Output of a DFT surrogate for real and hypothetical materials

We ran ML-r²SCAN on tetragonal Co$_4$GeSn$_6$ (I$\bar{4}$2m, tetragonal) and found that its predicted band gap is 0.00 eV.